Surrogate-model predictions

According to ML-predicted HSE06, a complex of zirconium replacing a gallium atom and a N_i interstitial in wurtzite GaN has a binding energy, neutral complex from neutral partners of 2.11 eV.
According to ML-HSE06, the Be_Si substitutional defect as a nearest neighbour of one Ni atom in an interstitial position in 4H-SiC [P63mc] has a binding energy (positive if they attract) (Be_Si(-1) + Ni_i(+1) → Be_Si–Ni_i(0)) of 2.46 eV.